Estimated by a model fitted to DFT

- Hf0.5Zr0.5O2 in hafnia's polar orthorhombic form, with Hf and Zr in alternate (001) planes, complex of yttrium substituting for hafnium and a V_Hf vacancy: estimated HSE06 binding energy associated with Y_Hf(-1) + v_Hf(0) → Y_Hf–v_Hf(-1) 0.38 eV
- monoclinic HfO2, O interstitial paired with the Lu_Hf substitutional defect at nearest-neighbour distance: surrogate HSE06 binding energy of the pair in charge state +2 0.68 eV
- α-Al2O3 (R-3c), complex of substitutional P on the Al site and the Si_O substitutional defect at nearest-neighbour separation: ML-HSE06 binding energy of the neutral pair 4.71 eV
- c-BN, single Ca atom replacing B in the first coordination shell of one I atom in place of a host N atom: ML-estimated HSE06 binding energy for Ca_B(0) + I_N(+2) → Ca_B–I_N(+2) 1.53 eV